Estimates, from a fitted model

Columns: ML-estimated fundamental gap [electron volts]; ML-estimated bulk modulus B [GPa]; ML-estimated average atomic volume [Å³]
CsAl2I7: 4.27, 7.9, 44.3
Pr2Ag7AsS9: 1.69, 56, 21.5
Fe3O10PrZn4: 1.98, 170, 11.26
ordered Fe2Se1.5S1.5: 0.72, 40.7, 17.32
NaCeS2: 2.33, 47.6, 24.7
Zr0.94Tb0.06F4: 7.87, 65, 12.88
Zn3Te4Ag2: 1.65, 43.0, 27.3
Sr3B2N4: 3.49, 72, 16.40
Pr0.64Bi1.36Ru2O6.94: 0.07, 173, 12.32
RbAlTe2: 2.61, 16.4, 36.0
PPt0.04Pd0.96S: 1.29, 75, 17.66
Sr2Au2S3O2 [P21/c]: 1.81, 47.2, 20.9
RuO(WO4) [C2/c]: 1.02, 105, 12.56
Na0.96K0.04F [Fm-3m]: 10.85, 46.7, 12.80
Rb2PdBr0.41Cl3.59: 1.87, 13.6, 32.5
LiNbAl0.0001In0.0023O3: 3.91, 122, 10.59